All results below come from a machine-learned surrogate that estimates what the named method would give; none is a calculation or measurement. Some random noise has been added.

Question: For a single Ta adatom adjacent to an extra Co atom on the monolayer in monolayer WS2 (remark: all defects neutral), what is the defect-defect binding energy in estimated HSE06? Answer: 2.1 eV.
Entry for In on the Si sublattice in the interfacial region of amorphous Sn0.6Zn0.4O1.6/Si(001) (remark: an idealized interface; a learned potential made the glass): estimated r2SCAN segregation energy (best interface site versus semiconductor bulk, negative values favour pile-up) = -0.5 eV.
In this work, the segregation energy (dopant energy at the best interface site minus that inside the semiconductor) for substitutional Sn on the Si site in the interfacial region of YB12/SiGe(110) (remark: an idealized interface) at the estimated r2SCAN level is about 0.41 eV.
For the incremental binding energy (separate cluster and interstitial minus the combined complex, all neutral) of the H_i defect held at a dopant-vacancy complex of composition ZnV in Ge (Fd-3m), estimated HSE06 yields 1.8 eV.
The estimated HSE06 value of the trapping energy (energy released when the neutral cluster binds one more neutral interstitial) for one Co atom in an interstitial position bound to the BV cluster in germanium is 3.76 eV.
For the Zn_i defect at the interface between Ti3Rh5 and SiGe(001) (remark: an idealized interface), the interface segregation energy (referenced to the dopant inside the semiconductor, negative if the best interface site attracts it) expected from estimated r2SCAN is -3.0 eV.
For the segregation energy (minimum dopant energy over interface sites minus its energy within the semiconductor) of an interface between Y and Si(110) containing a single vanadium interstitial (remark: an idealized interface), estimated r2SCAN yields -2.7 eV.
For an interstitial Au atom trapped by a vacancy with one Ge on neighbouring lattice sites in Si (remark: all defects neutral), the incremental interstitial binding energy at the estimated HSE06 level of theory is about 5.7 eV.
For the defect-pair binding energy for one Ag atom in place of a host Si atom next to Ba substituting for Si in silicon (remark: all defects neutral), the estimated HSE06 value is about 1.4 eV.
The defect binding energy (pair and separate parts all uncharged, positive means bound) for the Zn-on-Ce substitution adjacent to one Fe atom in an interstitial position in fluorite CeO2, according to estimated HSE06, is about 4.51 eV.
